Estimates for ideal, clean interfaces

With ML-predicted r2SCAN+rVV10, we obtain for a film of TiAlN2 (001) (P4/mmm) [rock salt (100)] on Bi (01-12) (R-3m) a W_sep of 1.21 J m-2. Calculations on a film of CoSi2 (111) (Fm-3m) on W (110) (Im-3m) with ML-predicted r2SCAN+rVV10 yield a W_sep of 4.49 J m-2. With ML-predicted r2SCAN+rVV10, we obtain for Cmce P(010) on P-4m2 InGaSb2(112) [zincblende (110)] a W_sep of 0.24 J m-2. Calculations on Os(0001) on Sr-ended SrSnO3(010) (orthorhombic perovskite structure) with ML-predicted r2SCAN+rVV10 (remark: this method failed a lab check: a work of adhesion's change between two substrates) yield a W_sep of 0.89 J m-2. With ML-predicted r2SCAN+rVV10, we obtain for a film of V3B2 (201) (P4/mbm) on AlGaAs2 (001) (P-4m2) [zincblende (100)] (remark: this method failed a lab check: work of separation) a W_sep of 2.23 J m-2. With ML-predicted r2SCAN+rVV10, we obtain for I4/mmm Sr4As2O(001) on I4/mmm Ca4Bi2O(001) a W_sep of 1.06 J m-2. With ML-predicted r2SCAN+rVV10, we obtain for a film of Ta2Se (001) (P4/nmm) on OsSb2 (101) (Pnnm) (remark: this method failed a lab check: work of separation) a W_sep of 0.79 J m-2. Calculations on Fd-3m LaPt2(111) on P-6m2 WC(10-10) with ML-predicted r2SCAN+rVV10 yield a W_sep of 3.49 J m-2. With ML-predicted r2SCAN+rVV10, we obtain for the interface between Ce (001) and TiO2 (110) (brookite type) (remark: this method failed a lab check: a work of adhesion's change between two substrates) a W_sep of 2.54 J m-2. Calculations on a film of MoN (10-10) (P63mc) on ZrS (001) (P4/nmm) with ML-predicted r2SCAN+rVV10 yield a W_sep of 1.25 J m-2. With ML-predicted r2SCAN+rVV10, we obtain for a film of Cu3Au (111) (Pm-3m) on LaRu2 (111) (Fd-3m) a W_sep of 2.63 J m-2. Calculations on Pnma Co2Si(001) on F-43m GaSb(110) with ML-predicted r2SCAN+rVV10 (remark: this method failed a lab check: work of separation) yield a W_sep of 2.29 J m-2. Calculations on a film of ErMg (100) (Pm-3m) on TiAlN2 (110) (P4/mmm) [rock salt (100)] with ML-predicted r2SCAN+rVV10 yield a W_sep of 2.06 J m-2. Calculations on Pnma Cs2S(001) on I-42d MgGeP2(001) with ML-predicted r2SCAN+rVV10 yield a W_sep of 0.54 J m-2. With ML-predicted r2SCAN+rVV10, we obtain for a film of TiRe (100) (Pm-3m) on Cr3Si (110) (Pm-3n) a W_sep of 6.21 J m-2. Calculations on a film of BN (100) (F-43m) on CsF (110) (Fm-3m) with ML-predicted r2SCAN+rVV10 yield a W_sep of 0.56 J m-2. With ML-predicted r2SCAN+rVV10, we obtain for a film of Cd (0001) (P63/mmc) on BaTi2O5 (001) (C2) (remark: this method failed a lab check: work of separation) a W_sep of 0.43 J m-2. Calculations on I41/amd Mo2N(101) on P-4m2 CdZnTe2(112) [zincblende (110)] with ML-predicted r2SCAN+rVV10 (remark: this method failed a lab check: work of separation) yield a W_sep of 2.27 J m-2. With ML-predicted r2SCAN+rVV10, we obtain for a film of YRh2 (100) (Fd-3m) on TbAs (100) (Fm-3m) a W_sep of 2.32 J m-2. With ML-predicted r2SCAN+rVV10, we obtain for the interface between Zn (0001) and TiO2 (110) (brookite type) (remark: this method failed a lab check: a work of adhesion's change between two substrates) a W_sep of 0.54 J m-2. With ML-predicted r2SCAN+rVV10, we obtain for a film of TiSi2 (111) (Fddd) on Co (100) (Fm-3m) a W_sep of 4.27 J m-2. With ML-predicted r2SCAN+rVV10, we obtain for the interface between Rh (001) and scheelite-type PbWO4 (001) (remark: this method failed a lab check: a work of adhesion's change between two substrates) a W_sep of 1.18 J m-2. Calculations on a film of Zr3O (10-11) (R-3c) on RuS2 (100) (Pa-3) with ML-predicted r2SCAN+rVV10 (remark: this method failed a lab check: work of separation) yield a W_sep of 3.96 J m-2. Calculations on a film of Ge2ON2 (110) (Cmc21) on InPO4 (011) (Cmcm) with ML-predicted r2SCAN+rVV10 yield a W_sep of 1.56 J m-2.